Estimated by a model fitted to DFT

ZnO(10$\bar{1}$0) with an YSi(001) overlayer / estimated r2SCAN+rVV10 (remark: this method failed a lab check: work of separation) / work of separation W$_{sep}$ 2.4 J/m²
Mg$_{3}$Sb$_{2}$(0001) with a GeSe(100) overlayer / estimated r2SCAN+rVV10 / work of separation W$_{sep}$ 0.6 J/m²
R-3m PtCoO2(01-12) on Pm-3m YPt3(100) / estimated r2SCAN+rVV10 / work of separation W$_{sep}$ 2.7 J/m²
P63/mmc Mo2GaC(10-12) on Fm-3m Al(100) / estimated r2SCAN+rVV10 / work of separation W$_{sep}$ 2.7 J/m²
Hf$_{2}$N$_{2}$S(01$\bar{1}$1) with a Tm(0001) overlayer / estimated r2SCAN+rVV10 (remark: this method failed a lab check: work of separation) / work of separation W$_{sep}$ 2.6 J/m²
Ti$_{3}$AlN(100) with a Ru(10$\bar{1}$0) overlayer / estimated r2SCAN+rVV10 / work of separation W$_{sep}$ 4.8 J/m²
Pnma IrGe(011) on Fd-3m TiW(100) [bcc (100)] / estimated r2SCAN+rVV10 / work of separation W$_{sep}$ 4.1 J/m²
TiSi(001) with a Ti(10$\bar{1}$0) overlayer / estimated r2SCAN+rVV10 / work of separation W$_{sep}$ 4 J/m²